TaSc2CN [#25], (011) surface by ML-BEEF-vdW, on RPBE's structures => E_ads(H) from BEEF-vdW -1.1 eV
Ti5ScN3 [#31], (120) surface by an ML model of the study of adsorption in HSE06 (starting from r²SCAN's structures) => H adsorption energy (HSE06) -1.4 eV
C8H7BrO2Ru [#2], (1-22) surface by ML-BEEF-vdW, on RPBE's structures => ΔE_CO* (BEEF-vdW) -0.4 eV
FeCo3Ga4 [P4/mmm], (110) surface by ML-DFT-r2SCAN => nitrogen adsorption energy calculated with the r²SCAN functional -0.4 eV
Eu3In [P63/mmc], (20-23) surface by ML-RPBE => adsorption energy of OH calculated with the RPBE functional -2.1 eV
Zr3C2N [#139], (102) surface by ML-DFT-r2SCAN => hydrogen adsorption energy calculated with the r²SCAN functional -0.2 eV
PrMg6Si2 [P4/mmm], (001) surface by an ML model of the study of adsorption in HSE06+D4 (starting from r²SCAN's structures) => energy change on hydrogen adsorption using the HSE06 hybrid functional with Grimme's D4 dispersion -0.3 eV
Na4La6Sn3N5 [P-4m2], (112) surface by ML-RPBE => E_ads(H) from RPBE -0.7 eV